Machine-learning estimates, not calculations

According to ML-predicted r2SCAN+rVV10, the V₃B₄(001) [Immm]/zinc chloride (100) [Pna2₁] interface (remark: this method failed a lab check: work of separation) has a work of separation per unit area of 1.7 J m⁻².
According to ML-predicted r2SCAN+rVV10, Im-3m Nb(110) on Pm-3m YZn(110) has a work of separation per unit area of 2.9 J m⁻².
At the ML-predicted r2SCAN+rVV10 level, R3m InSe(0001) on I4/mmm Ba2HfS4(110) shows a work of separation per unit area of 0.2 J m⁻².
At the ML-predicted r2SCAN+rVV10 level, I41md TaP(103) on R-3c Ti2O3(11-20) shows a work of separation per unit area of 1.3 J m⁻².
At the ML-predicted r2SCAN+rVV10 level, the TaRuSb(110) [F4̄3m]/Ca₄P₂O(001) [I4/mmm] interface shows a work of separation per unit area of 1.4 J m⁻².
At the ML-predicted r2SCAN+rVV10 level, the PtCoO₂(011̄2) [R3̄m]/hafnium disulfide (0001) [P3̄m1] interface (remark: this method failed a lab check: work of separation) shows a work of separation per unit area of 0.7 J m⁻².
According to ML-predicted r2SCAN+rVV10, the Y₆WO₁₂(112̄0) [R3̄]/RbSmSe₂(101̄4) [R3̄m] interface has a work of separation per unit area of 0.9 J m⁻².
According to ML-predicted r2SCAN+rVV10, the LaZn₅(0001) [P6/mmm]/YGa₂(0001) [P6/mmm] interface has a work of separation per unit area of 2.6 J m⁻².
At the ML-predicted r2SCAN+rVV10 level, the protactinium nitride (111) [Fm3̄m]/molybdenum ditelluride (001) [P2₁/m] interface shows a work of separation per unit area of 2.3 J m⁻².
According to ML-predicted r2SCAN+rVV10, the LiZn(111) [Fd3̄m]/PdCoO₂(011̄2) [R3̄m] interface has a work of separation per unit area of 1.9 J m⁻².
According to ML-predicted r2SCAN+rVV10, Pm-3m LuPd(110) on Imma Ca3GeO(121) (remark: this method failed a lab check: work of separation) has a work of separation per unit area of 1.2 J m⁻².
According to ML-predicted r2SCAN+rVV10, the PdCoO₂(0001) [R3̄m]/HZO(102̄) [P2₁] [ferroelectric hafnia (210)] interface (remark: this method failed a lab check: work of separation) has a work of separation per unit area of 2.2 J m⁻².
At the ML-predicted r2SCAN+rVV10 level, the gold(001)–silicon carbide (110) (zinc blende type) interface (remark: this method failed its lab check) shows an interface separation energy of 2.4 J m⁻².
According to ML-predicted r2SCAN+rVV10, the Ti₃AlN(110) [Pm3̄m]/aluminum(100) [Fm3̄m] interface has a work of separation per unit area of 3.7 J m⁻².
According to ML-predicted r2SCAN+rVV10, the Ti₃O(0001) [P3̄1c]/TiRu(100) [Pm3̄m] interface has a work of separation per unit area of 5.6 J m⁻².
At the ML-predicted r2SCAN+rVV10 level, the palladium(001)–Ta-terminated ε-Fe2N-structured ditantalum nitride (101̄1) interface (remark: this method has passed no lab check, and failed one on pairs that react) shows an interface separation energy of 5.3 J m⁻².
At the ML-predicted r2SCAN+rVV10 level, the dysprosium(0001) [P6₃/mmc]/Ti₆Ge₅(010) [Ibam] interface shows a work of separation per unit area of 2.9 J m⁻².
According to ML-predicted r2SCAN+rVV10, the magnesium(0001) [P6₃/mmc]/KPrS₂(101̄4) [R3̄m] interface (remark: this method failed a lab check: work of separation) has a work of separation per unit area of 0.4 J m⁻².
At the ML-predicted r2SCAN+rVV10 level, the thorium monophosphide (100) [Fm3̄m]/niobium nitride (101̄0) [P6̄m2] interface shows a work of separation per unit area of 1.9 J m⁻².
At the ML-predicted r2SCAN+rVV10 level, the TiRu(111) [Pm3̄m]/vanadium monoboride (010) [Cmcm] interface shows a work of separation per unit area of 4.8 J m⁻².
According to ML-predicted r2SCAN+rVV10, P63/mmc Cd(0001) on P-3c1 Mg4Ta2O9(0001) (remark: this method failed a lab check: work of separation) has a work of separation per unit area of 0.6 J m⁻².
According to ML-predicted r2SCAN+rVV10, the strontium(111)–FeB-structured titanium monosilicide (110) interface (remark: this method has passed no lab check, and failed one on pairs that react) has an interface separation energy of 1.7 J m⁻².
According to ML-predicted r2SCAN+rVV10, the tin diselenide (0001) [P3̄m1]/aluminum phosphide (100) [F4̄3m] interface has a work of separation per unit area of 0.4 J m⁻².
At the ML-predicted r2SCAN+rVV10 level, the MgAg(110) [Pm3̄m]/copper(110) [Fm3̄m] interface shows a work of separation per unit area of 2.4 J m⁻².
At the ML-predicted r2SCAN+rVV10 level, the terbium monotelluride (100) [Fm3̄m]/nickel diantimonide (101) [Pnnm] interface shows a work of separation per unit area of 1.3 J m⁻².
At the ML-predicted r2SCAN+rVV10 level, the scandium trialuminide (111) [Pm3̄m]/calcium(110) [Fm3̄m] interface shows a work of separation per unit area of 1.4 J m⁻².
According to ML-predicted r2SCAN+rVV10, the Co₂MnGe(100) [Fm3̄m]/AlInP₂(001) [P4̄m2] [zincblende (100)] interface (remark: this method failed a lab check: work of separation) has a work of separation per unit area of 2.6 J m⁻².
According to ML-predicted r2SCAN+rVV10, Fm-3m HgPo(100) on Fddd TiGe2(010) has a work of separation per unit area of 1.2 J m⁻².
According to ML-predicted r2SCAN+rVV10, the beryllium(0001) [P6₃/mmc]/indium antimonide (100) [F4̄3m] interface (remark: this method failed a lab check: work of separation) has a work of separation per unit area of 1 J m⁻².
At the ML-predicted r2SCAN+rVV10 level, Pnma BaCl2(001) on Fm-3m BaS(100) shows a work of separation per unit area of 0.5 J m⁻².
According to ML-predicted r2SCAN+rVV10, the magnesium(101̄0) [P6₃/mmc]/tungsten(110) [Pm3̄n] interface has a work of separation per unit area of 2.9 J m⁻².
At the ML-predicted r2SCAN+rVV10 level, the titanium carbide (100) [Fm3̄m]/thallium indium diselenide (211) [I4/mcm] interface (remark: this method failed a lab check: work of separation) shows a work of separation per unit area of 0.6 J m⁻².